# Properties predicted by machine learning for materials that may not exist

Within ML-HSE06, RaVO6P (P21/c) is found to have an optical permittivity ε_opt of 3.28.